Compound, Symmetry, Method, Modulus of rigidity (G) [GPa]
Si2Sb6Te6S7, C2/c, ML-r2SCAN+D4, 9.9